# ML estimates for known or invented materials (not simulated directly)

When Hf1 Sn1 Y2 (Fm3̄m) is calculated with ML-DFT (r2SCAN), the shear modulus is 31.6 GPa.

When Mo8 Sc1 (P2₁/c) is calculated with ML-DFT (r2SCAN), the shear modulus is 103 GPa.

When Zn16PdPtAu4 (P4/nmm) is calculated with ML-DFT (r2SCAN), the shear modulus is 27.9 GPa.

When Ir1 Ni2 O4 (I4₁/amd) is calculated with ML-r2SCAN+U, the shear modulus is 60 GPa.

We ran ML-r2SCAN+rVV10 on Zr14Sc3As2C12 (P3m1) and found that its shear modulus is 119 GPa.

We ran ML-r2SCAN+U on K3 La1 O6 Sb2 (P3̄m1) and found that its shear modulus is 22.3 GPa.

We ran ML-DFT (r2SCAN) on C2 Fe6 N1 Ni3 Sc1 Ta2 (P1̄) and found that its shear modulus is 93 GPa.

When Ir1 Ni1 Te1 (Pnma) is calculated with ML-DFT (r2SCAN), the shear modulus is 45.8 GPa.

We ran ML-r2SCAN+rVV10 on Cs2 Ni3 Pd6 Se12 Tl4 (P4̄m2) and found that its shear modulus is 15.9 GPa.

When Ca2 Ge1 Se4 Sr1 (P4/mmm) is calculated with ML-r2SCAN+rVV10, the shear modulus is 34.0 GPa.

When Lu11 Te15 (Fm3̄m) is calculated with ML-DFT (r2SCAN), the shear modulus is 27.2 GPa.

When Bi5 Sb1 Te4 (I4/m) is calculated with ML-r2SCAN+rVV10, the shear modulus is 17.7 GPa.

We ran ML-DFT (r2SCAN) on Ni4 Pb1 Sc7 (Pnma) and found that its shear modulus is 31.2 GPa.

We ran ML-DFT (r2SCAN) on F4 H2 Pb1 (Fddd) and found that its shear modulus is 14.0 GPa.

We ran ML-DFT (r2SCAN) on Pd1 Sr1 Ti2 (Cm) and found that its shear modulus is 23.3 GPa.

When Ge1 Re1 (P6/mmm) is calculated with ML-DFT (r2SCAN), the shear modulus is 104 GPa.